Estimates from a network trained on simulations for materials that may not exist.

[ML-HSE06 with spin–orbit coupling] interface of In0.25Al0.1875Ga0.5625As with GaSb0.8125As0.1875, (001) orientation, at the in-plane lattice constant of GaAs (remark: this method failed a lab check): valence band offset Ev(first layer) − Ev(second layer) = -1.0 eV